A fitted model's guesses for known or invented materials:

Compound; Symmetry; Case; Method; Remark; Result
In0.1875Al0.6875Ga0.125N/In0.25Al0.75N on GaN(0001); -; -; ML-HSE06 + SOC; this method failed a lab check; electron barrier from In0.1875Al0.6875Ga0.125N into In0.25Al0.75N -0.2 eV
NiSc4N3; P4mm; -; ML-r2SCAN meta-GGA; -; predicted bandgap energy 0.0 eV
Pt(001) on V-ended VB2(0001) (aluminium diboride structure); -; -; ML-r2SCAN+rVV10; this method failed a lab check; interfacial cleavage energy 6.1 J m-2
melt-quenched amorphous La2O3-B2O3 (molar ratio 92:8); -; -; ML-r2SCAN+rVV10; a learned potential made the glass; energy of formation -3.6 eV per atom
RbN3(101) (I4/mcm)/ZrO2(100) (Pca21) stack; -; -; ML-r2SCAN+rVV10 with HSE06 band edges; -; hole barrier from RbN3 into ZrO2 0.9 eV
melt-quenched amorphous In2O3–B2O3–CaO–Na2O (30.1 mol% In2O3, 22 mol% B2O3, 37.4 mol% CaO, 10.6 mol% Na2O); -; -; ML-r2SCAN+rVV10; a learned potential made the glass; elastic modulus (E) 72 GPa
NaRa2ReO6; Fm-3m; -; ML-DD-r2SCANH with spin-orbit coupling; -; predicted bandgap energy 4.2 eV
Mg2Ti3O8; P63mc; lithium at the magnesium position, under the most favorable growth conditions for the defect; ML-r2SCAN with HSE06 band edges; further charges may be stable; defect formation energy with EF halfway between the VBM and CBM 0.6 eV
Al0.3125Ga0.6875As0.25P0.75–In0.1875Al0.1875Ga0.625P heterointerface, strained to GaP (001); -; -; ML-HSE06 + SOC; this method failed a lab check; electron barrier from Al0.3125Ga0.6875As0.25P0.75 into In0.1875Al0.1875Ga0.625P 0.0 eV
amorphous Al2O3/RuSn interface; -; -; ML-r2SCAN meta-GGA; "a learned potential made the glass; this method failed a lab check"; effective work function 4.4 eV
PtSe2(0001) (P-3m1)/PrOBr(001) (P4/nmm) Schottky contact; -; -; ML-r2SCAN+rVV10 with HSE06 band edges; "this method failed a lab check; 4f levels left out"; Schottky barrier Φn 2.6 eV
Ti3Sb/diamond(001) interface; -; -; ML-r2SCAN with HSE06 band edges; this method failed a lab check; Schottky barrier Φn 3.7 eV
film of HgCdTe2(100) (P-4m2) [zincblende (110)] on BiBr3(001) (Cmcm); -; -; ML-r2SCAN+rVV10; this method failed a lab check; work of separation (WoS) 0.2 J m-2
orthorhombic BaTiO3; -; hydrogen at an interstitial site; an ML model of the study of a defect (r2SCAN, against HSE06's band edges); further charges may be stable; defect formation energy E_f (EF at midgap, most favorable chemical potentials) 0.5 eV
Ba7CuFe6F34; C2/m; -; ML-HSE06 hybrid DFT; -; ε∞ 2.4
AgMg2InS4; I-42m; Pr on Mg's site; ML-r2SCAN with HSE06 band edges; "further charges may be stable; 4f levels left out"; (+1/0) defect level above the top of the valence band 2.7 eV
YbOI; P4/nmm; -; ML-HSE06 hybrid DFT; -; predicted bandgap energy 2.3 eV
Ge–GaP0.625As0.375 heterointerface, strained to Si0.75Ge0.25 (001); -; -; ML-HSE06 + SOC; this method failed a lab check; electron barrier from Ge into GaAs0.375P0.625 0.1 eV
melt-quenched amorphous Ge29Te41Se30 (at.%); -; -; ML-r2SCAN+rVV10; a learned potential made the glass; energy of formation 0.0 eV per atom
MnFe6Sn; Cmmm; (112) surface; ML-r2SCAN meta-GGA; -; surface energy σ 1.8 J m-2
Cr11NiGe4; Pmm2; (011) surface; ML-r2SCAN meta-GGA; -; surface energy σ 1.6 J m-2
amorphous Zr41Te27Hf17Ti15 oxide; -; -; ML-r2SCAN meta-GGA; a learned potential made the glass; static relative permittivity 20
SrAg2SnSe4; I222; -; ML-r2SCAN+rVV10; -; predicted bandgap energy 0.2 eV
Be2GeSe4; I-4; -; ML-r2SCAN+rVV10; without LO-TO splitting; highest optical phonon frequency at Γ 526 cm⁻¹
HfMgNi5P5; R3m; (10-17) surface; ML-RPBE; -; energy of carbon adsorption with the revised Perdew–Burke–Ernzerhof (RPBE) functional 2.8 eV
TaSn2BiPd9Au8; P4/nmm; -; ML-r2SCAN meta-GGA; -; predicted bandgap energy 0.0 eV
K0.5Ag0.5Ta0.5Nb0.5O3–BaTi0.75Sn0.25O3 heterointerface, strained to SrTiO3 (001); -; -; an ML model of a dielectric-dependent hybrid + SOC; this method failed a lab check; electron barrier from K0.5Ag0.5Ta0.5Nb0.5O3 into BaSn0.25Ti0.75O3 0.2 eV
AgTaO3; R-3c; (01-15) surface; ML-r2SCAN meta-GGA; -; valence band maximum below the vacuum level 6.1 eV
BaTi2O5; P21; -; ML-r2SCAN meta-GGA; -; hole eff. mass 5 mₑ
Cs2Ag2HfSe4; C222; -; ML-r2SCAN+rVV10; -; B0 26 GPa
Sr2Y6ZnNiN3; Cm; -; ML-r2SCAN meta-GGA; -; B0 57 GPa
KS2O3; Cc; -; ML-r2SCAN meta-GGA; -; static dielectric constant κ 5.6